lanthanum bismuth oxide LaBiO$_{3}$ [R3c], $\mathrm{F_{i}}$ defect by an ML model of the study of a defect (r2SCAN, against HSE06's band edges) (remark: further charges may be stable) -> energy of formation of the defect with the Fermi energy at the gap centre, in the growth limit that favours it 0.06 eV
TeO$_{2}$-Nb$_{2}$O$_{5}$-SiO$_{2}$ glass (23.5 mol% Nb$_{2}$O$_{5}$ and 6.2 mol% SiO$_{2}$, balance TeO$_{2}$) by ML-r2SCAN meta-GGA (remark: a learned potential made the glass) -> static relative permittivity 23.7
C$_{15}$H$_{12}$O$_{2}$ [P2$_{1}$] by ML-r2SCAN meta-GGA -> high-frequency dielectric constant ε$_{∞}$ 3.06
ScAl(HoO3)2 [R-3] by ML-HSE06+D3 -> E$_{form}$ -3.66 eV per atom
amorphous P$_{0.9}$Dy$_{0.1}$O$_{2.4}$ on a Si substrate by ML-r2SCAN with hybrid band edges, after melting in r2SCAN (remark: this method failed a lab check; 4f levels left out) -> conduction band discontinuity (barrier for electrons) 3.96 eV
calcium tin arsenide Ca$_{5}$Sn$_{2}$As$_{6}$ [Pbam], (110) surface plane by ML-r2SCAN+rVV10 -> IP 2.81 eV
calcium titanium oxide CaTiO$_{3}$ [Pmc2$_{1}$] by ML-r2SCANh (remark: without LO-TO splitting) -> ω$_{max}$(Γ) 835 1/cm
BL SnOsTe$_{4}$ by ML-r2SCAN+rVV10 (remark: this method failed a lab check) -> W$_{sep}$ 0.405 J/m^2
AgCa electrode on amorphous HfO$_{2}$ by ML-r2SCAN meta-GGA (remark: a learned potential made the glass) -> work of separation W$_{sep}$ without relaxation 2.43 J/m^2
barium carbide BaC$_{2}$ [C2/m], (100) surface plane by ML-r2SCAN+rVV10 -> IP 4.60 eV
TeO2 [Pbca], interstitial H by ML-r2SCAN+rVV10 with HSE06 band edges (remark: further charges may be stable) -> (0/+1) donor level above the valence band 2.75 eV
PHS$_{2}$ [Pna2$_{1}$] by ML-HSE06 hybrid DFT -> estimated electronic band gap 3.64 eV
crystalline NiW electrode on amorphous Al$_{2}$O$_{3}$ by ML-r2SCAN meta-GGA (remark: a learned potential made the glass) -> work of separation W$_{sep}$ without relaxation 2.51 J/m^2
Ge$_{0.90625}$Si$_{0.09375}$–Ga$_{0.3125}$In$_{0.6875}$P heterointerface, pseudomorphic on GaAs(110) by ML-HSE06 + SOC (remark: this method failed a lab check) -> CBM of In$_{0.6875}$Ga$_{0.3125}$P relative to Si$_{0.09375}$Ge$_{0.90625}$ 0.10 eV
Sc-Rh-Pt-Au compound ScRhPtAu [Pmmm], (010) surface plane by ML-r2SCAN meta-GGA -> workfunction 4.68 eV
Ge$_{33}$Se$_{47}$Si$_{20}$ glass by ML-r2SCAN+D3 (remark: a learned potential made the glass) -> formation energy per atom -0.13 eV per atom
Na$_{6}$Si$_{2}$S$_{7}$ [C2/c] by ML-r2SCAN meta-GGA -> electron band mass 0.45 m_e
amorphous Sn$_{0.8}$Hf$_{0.2}$O$_{1.22}$N$_{0.52}$ on a 4H-SiC substrate by ML-r2SCAN with hybrid band edges (remark: a learned potential made the glass; this method failed a lab check) -> conduction band discontinuity (barrier for electrons) -1.41 eV
NbPrGa2Al2 [Cmmm] by ML-r2SCAN meta-GGA -> resistivity ρ at 300 K 29.7 μΩ·cm
GeLa2As4O11 [C2], (310) surface by ML-r2SCAN meta-GGA -> surface formation energy 0.56 J/m^2
bismuth tungsten oxide Bi$_{6}$WO$_{12}$ [R-3], $\mathrm{Pb_{Bi}}$ defect, at the chemical potential limit most favorable to the defect by ML-r2SCAN+rVV10 with HSE06 band edges (remark: further charges may be stable) -> defect formation energy with E$_{F}$ halfway between the VBM and CBM 0.13 eV
Pd4AuB [C2/m] by ML-r2SCAN meta-GGA -> bulk modulus B$_{0}$ 170 GPa
amorphous Cu67Ag33 oxide by ML-r2SCAN+rVV10 (remark: a learned potential made the glass) -> dens. 6.49 g/cm³
NiGe (111) (MnP structure)/Pt (001) interface by ML-r2SCAN+rVV10 (remark: this method failed a lab check) -> ideal work of separation 3.72 J/m^2
calcium bismuth oxide CaBiO$_{3}$ [R3] by ML-r2SCAN+rVV10 -> bulk modulus B$_{0}$ 107 GPa
potassium lanthanum neptunium oxide K$_{2}$LaNpO$_{6}$ [Fm-3m] by ML-HSEsol -> estimated electronic band gap 3.16 eV
Mo3WO8 [Pmm2], (001) surface by ML-r2SCAN meta-GGA -> r²SCAN ΔE$_{ads}$(H) -0.52 eV
CaCuMgVSe$_{4}$(11-20) surface [R3m] by ML-r2SCAN meta-GGA -> surface formation energy 0.50 J/m^2
Pr4La5Ge6 [Cc] by ML-HSE06 hybrid DFT (remark: 4f levels left out) -> estimated electronic band gap 0.00 eV
magnesium titanium oxide MgTi$_{2}$O$_{5}$ [Pbcn], $\mathrm{N_{O}}$ defect by ML-r2SCAN with HSE06 band edges (remark: further charges may be stable) -> (0/+1) donor level above the valence band 1.77 eV
SrHfSi₃O₉ [P-6c2] by ML-r2SCAN meta-GGA -> electron band mass 0.54 m_e
MgZn$_{6}$Cu$_{4}$As$_{2}$P$_{3}$(001) surface [Pm] by ML-RPBE -> ΔE_O (RPBE) 0.28 eV